Machine-learning estimates, not calculations

{"compound": "Cu (100) on top of KErS2 (0001)", "method": "ML-estimated r²SCAN+rVV10", "remark": "this method failed a lab check: work of separation", "ideal work of separation (W_sep) [J/m²]": 0.36}
{"compound": "LiTl (100) on top of WC (11-20)", "method": "ML-estimated r²SCAN+rVV10", "ideal work of separation (W_sep) [J/m²]": 2.48}